Estimated by a model fitted to DFT

With ML-estimated HSE06, we obtain for Hf-site Lu neighboring Hf-site W in ferroelectric orthorhombic HfO₂ (remark: shallow levels aren't counted) a transition level above valence band (0/-1) of 3.67 eV. Calculations on Li at an interstitial site neighboring Ni at an interstitial site in zinc-blende GaP with ML-HSE06 (remark: shallow levels aren't counted) yield a transition level above valence band (+2/+1) of 0.13 eV. With estimated HSE06, we obtain for Fe on Al's site next to interstitial Mn in alpha-Al2O3 in R-3c (remark: shallow levels aren't counted) a transition level above valence band (-1/-2) of 7.24 eV. Calculations on Al-site Mn neighboring Al-site Zn in w-AlN with ML-estimated HSE06 (remark: shallow levels aren't counted) yield a transition level above valence band (+1/0) of 1.1 eV.